compound; space group; system; functional; remark; result
Bi4O4Se3; #38; C atom occupying an O lattice site; an ML model of the study of a defect (r2SCAN, against HSE06's band edges); further charges may be stable; formation energy of the defect with the Fermi level at mid-gap, under growth conditions that favour it 5.06 eV
monolayer ZrNCl on graphite; -; -; ML-r2SCAN+rVV10; -; unrelaxed W_sep 0.29 J m⁻²
(100)-oriented C20H14N4O4 surface; #2; -; ML-r²SCAN; -; specific surface energy 0.09 J m⁻²
Ca12H36Ir3Sc2; #25; -; ML-HSE06; -; estimated Eg 0.00 eV
Bi3Cl18I2Na4Sr3Tl; #9; -; ML-r2SCAN+rVV10; -; effective mass (holes) 4.4 m₀
Sb2Se3 (100) (Pnma)/WSe2 (0001) (P6_3/mmc) junction; -; -; ML-r2SCAN+rVV10; this method failed a lab check; work per unit area to separate the interface into two free surfaces 0.25 J m⁻²
Ga4InNi2Sc; #123; -; ML-r²SCAN; -; bulk elastic modulus 108 GPa
Ga5La3Rh; #189; -; ML-r²SCAN; -; shear modulus 37.2 GPa